Machine-learning estimates, not calculations

ML-estimated hybrid DFT (HSE06) gives a magnesium atom occupying a zirconium lattice site neighboring a zinc atom occupying a zirconium lattice site (Mg_Zr–Zn_Zr) in monoclinic zirconium oxide in P21/c (remark: shallow levels aren't counted) a double acceptor level (−/2−) above Ev of 1.46 eV.
ML-estimated hybrid DFT (HSE06) gives N on O's site next to Nb on Al's site in α-Al2O3 in R-3c a binding energy (energy released on pairing) for (N_O-Nb_Al) (q = +1) from N_O (q = -1) + Nb_Al (q = +2) of 2.11 eV.
estimated hybrid DFT (HSE06) predicts that Mn on C's site next to Sb on C's site in 4H-SiC in P63mc has a binding energy (energy released on pairing) for (Mn_C-Sb_C) (q = 0) from Mn_C (q = -1) + Sb_C (q = +1) of 0.54 eV.
ML-predicted hybrid DFT (HSE06) gives an iron atom occupying a gallium lattice site neighboring a silicon atom occupying an oxygen lattice site (Fe_Ga–Si_O) in beta-gallia a binding energy (energy released on pairing) for (Fe_Ga-Si_O) (q = +4) from Fe_Ga (q = 0) + Si_O (q = +4) of 0.3 eV.
estimated hybrid DFT (HSE06) predicts that Si on C's site next to interstitial Li in C in Fd-3m has a binding energy (energy released on pairing) for (Si_C-Li_i) (q = -1) from Si_C (q = 0) + Li_i (q = -1) of 1.14 eV.
surrogate hybrid DFT (HSE06) predicts that a lithium atom occupying a silicon lattice site neighboring the lithium interstitial (Li_Si–Li_i) in alpha-quartz silicon dioxide in P3221 has a binding energy (energy released on pairing) for (Li_Si-Li_i) (q = 0) from Li_Si (q = -1) + Li_i (q = +1) of 2.42 eV.
estimated hybrid DFT (HSE06) predicts that C migration by the vacancy mechanism in In2O3 in Ia-3 (bixbyite, on O's site, paired with a vacancy of O, charge 0) has a migration barrier of 1.96 eV.
ML-predicted hybrid DFT (HSE06) gives an indium atom occupying a hafnium lattice site neighboring a lithium atom occupying a hafnium lattice site (In_Hf–Li_Hf) in baddeleyite-type hafnium dioxide a binding energy (energy released on pairing) for (In_Hf-Li_Hf) (q = -2) from In_Hf (q = -1) + Li_Hf (q = -1) of 0.28 eV.